Compound & Space group & Case & Functional & Remark & Result \\
\hline
amorphous Al56As26Ta18 oxide & - & - & an ML model of a learned potential & - & mass density ρ_m 4.15 g/cm3 \\
Al0.5In0.5N/In0.25Al0.4375Ga0.3125N, pseudomorphic on AlN(10−10) & - & - & ML-HSE06+SOC & this method failed a lab check & CBM of In0.25Al0.4375Ga0.3125N relative to Al0.5In0.5N 0.36 eV \\
melt-quenched amorphous Zr28.2Ga3.8Al2.4O65.6 & - & - & ML-r2SCAN with HSE06's shift & a learned potential made the glass; this method failed a lab check & predicted Tauc-plot optical bandgap 5.14 eV \\
ScNi3B & Pm-3m & - & ML-r2SCAN meta-GGA & - & bulk modulus 179 GPa \\
SrGa2Se6 bilayer & - & - & ML-r2SCAN+rVV10 & this method failed a lab check & reversible work of separation per unit interface area 0.310 J/m^2 \\
Ca2PI(0001)/cubic GaN(100) interface, fit 2 & - & - & ML-r2SCAN+rVV10 with HSE06 band edges & - & VBM of Ca2PI relative to GaN 1.86 eV \\
RbPbCrF6 & C2/c & - & ML-r2SCAN+U & - & effective mass (holes) 17.8 mₑ \\
CaF2(110)/Ag2GeO3(011) interface & - & - & ML-r2SCAN+rVV10 with HSE06 band edges & - & VBM of CaF2 relative to Ag2GeO3 -3.62 eV \\
Fe5Rh6Ge & Immm & (001) surface & ML-r2SCAN meta-GGA & - & surface energy σ 2.08 J/m^2 \\
Cu(111) on AgAlO2(10-10) & - & - & ML-r2SCAN+rVV10 with HSE06 band edges & this method failed a lab check & Schottky barrier height for electrons 0.87 eV \\
Sn(100)–Li3PO4(010) interface & - & - & ML-r2SCAN+rVV10 & this method failed a lab check & interfacial cleavage energy 0.34 J/m^2 \\
Ge2As2S & Cmc2_1 & - & ML-r2SCAN meta-GGA & - & high-frequency dielectric constant ε_∞ (r2SCAN) 10.5 \\
Y3AgGeS7 & P63 & - & ML-r2SCAN meta-GGA & - & static dielectric constant κ 15.9 \\
DyH2(111) on CaWO4(001) & - & - & ML-r2SCAN+rVV10 with HSE06 band edges & this method failed a lab check; 4f levels left out & Schottky barrier height for electrons 0.51 eV \\
PdMn & Pnma & - & ML-r2SCAN meta-GGA & - & mean linear CTE at 300 K 13.4 10⁻⁶/K \\
Mn2Pd & Pmma & (111)-oriented surface & ML-r2SCAN meta-GGA & - & workfunction 4.20 eV \\
crystalline Ti3ZrN4 deposited on a-HfSiO4, with 7 O/nm² at the interface & - & - & ML-r2SCAN meta-GGA & a learned potential made the glass & work of separation W_sep without relaxation 3.18 J/m^2 \\
CdZnP4 & C222_1 & V_Cd⁰, Cd-rich & ML-r2SCAN+rVV10 & - & defect formation energy 2.78 eV \\
Cs2Tb2MnCoS6 & I4/mmm & - & ML-r2SCAN meta-GGA & - & electron band mass 2.04 mₑ \\
ThFe4Ni6Sn3As15 & Im-3 & - & ML-r2SCAN meta-GGA & - & bulk modulus 114 GPa \\
Ti5Ge4 & P6_3/mcm & - & ML-r2SCAN meta-GGA & - & bare plasma frequency ω_pl 2.52 eV \\
MnZrO4 & C2/c & V_O migration, ion charge: -2, path: the easiest & ML-HSE06 on a learned potential's paths & - & migration barrier E_m 0.77 eV \\
PbRe deposited on a-Al2O3 & - & - & ML-r2SCAN meta-GGA & a learned potential made the glass; this method failed a lab check & gate electrode EWF 4.14 eV \\
Xe(100)/Ag2GeO3(001) interface & - & - & ML-r2SCAN+rVV10 with HSE06 band edges & - & VBM of Xe relative to Ag2GeO3 -2.28 eV \\